# Values estimated by a neural network for real and hypothetical materials (not calculations)

## cubic NbGaBa2O6 (Fm-3m), S replacing O (S_{O})
ML-DD-RSH-CAM results
remark: further charges may be stable
(+/0) level relative to the valence band maximum: 1.90 eV

## non-crystalline Ge0.51S0.32Ga0.17
ML-r2SCAN+D3 results
remark: a learned potential made the glass
formation energy per atom (ΔE_f): -0.24 eV atom⁻¹

## monoclinic CaO2·8H2O (P2/c)
ML-r2SCAN results
E_f: -1.26 eV atom⁻¹

## Tm2Ag6In (P-3m1)
ML-PBEsol results
bulk modulus B_0: 94 GPa

## tetragonal TaScNaKO5 (P4/nmm), neutral K vacancy (V_{K}), K-rich growth conditions
ML-r2SCAN results
defect formation energy: 4.03 eV

## orthorhombic PtAg3SbTe4 (Pca2_1)
ML-r2SCAN results
ρ(300 K): 84 μΩ-cm

## P63/mmc WSe2(0001) on Fm-3m CaTe(100)
ML-r2SCAN+rVV10 with HSE06 band edges results
barrier height for holes going from WSe2 to CaTe: -0.39 eV

## monoclinic Mo2AgYO8(001) surface (C2/m), from the bulk band edges
ML-HSE06 results
ionization potential (IP): 7.30 eV

## Ba0.5Sr0.5HfO3/Ba0.5Ca0.5TiO3 on NaNbO3(001)
an ML model of a dielectric-dependent hybrid + spin-orbit coupling results
remark: this method failed a lab check
barrier height for electrons going from Ba0.5Sr0.5HfO3 to Ba0.5Ca0.5TiO3: -1.92 eV

## monoclinic La5O2NSe4 (C2/m), O vacancy (V_{O}), growth conditions most conducive to defect formation
ML-r2SCAN with HSE06 band edges results
remark: further charges may be stable
formation energy with the Fermi level at midgap: -0.24 eV

## cubic In14Ru7Zr9(110) surface (Fm-3m)
ML-r2SCAN results
electron work function: 4.11 eV

## Cu2CdSiSe4 (Pmn21), Li on Cd's site
ML-r2SCAN with HSE06 band edges results
remark: further charges may be stable
(+/0) level relative to the valence band maximum: 0.01 eV

## a-SiO2/a-HfO2 (oxide layer: 50% Nd + 50% W)
ML-r2SCAN results
remark: a learned potential made the glass; this method failed a lab check; the HfO2 is largely crystalline
V_th shift: -0.352 V

## CaZnSn2 (Cmcm)
an ML model of the bands' velocities (r2SCAN, with PBEsol's spin-orbit correction) results
unscreened plasma frequency ω_p from the r²SCAN functional: 4.47 eV

## tetragonal La2O2Se(001) surface (I4/mmm), from the bulk band edges
ML-r2SCAN results
ionization potential (IP): 6.31 eV

## orthorhombic Ba4Na3Si2Ag3S12 (Aea2)
ML-r2SCAN+U results
remark: without LO-TO splitting
highest phonon wavenumber at q = 0 (without LO–TO splitting): 544 cm-1

## non-crystalline Al0.42Ta0.26Zr0.19Si0.13O1.92
ML-r2SCAN+rVV10 results
remark: a learned potential made the glass
mass density (ρ): 5.04 g/cm^3

## tetragonal AgGa(100) surface (P4/mmm)
ML-r2SCAN results
electron work function: 4.25 eV

## Mg2ZnTe3 (Cc)
ML-r2SCAN+rVV10 results
average LTC at 300 K excluding isotope scattering, from r2SCAN Boltzmann transport calculations: 10.4 W m-1 K-1

## orthorhombic ScZnCsS3 (Cmcm)
ML-r2SCAN results
bulk modulus B_0: 33.4 GPa

## monoclinic Ba3As14(010)/rhombohedral KSmS2(0001) heterojunction
ML-r2SCAN+rVV10 with HSE06 band edges results
remark: 4f levels left out
barrier height for holes going from Ba3As14 to KSmS2: -0.62 eV

## Sc3Nb2GaC4N2 (R3m)
ML-r2SCAN results
estimated band gap: 0.00 eV

## monoclinic InY4Te2Se (P2/m)
ML-r2SCAN+rVV10 results
modulus of rigidity (G): 36.4 GPa

## fcc Rh(111)/rhombohedral CaCN2(11-20) Schottky contact
ML-r2SCAN+rVV10 with HSE06 band edges results
remark: this method failed a lab check
Schottky barrier height for electrons: 2.65 eV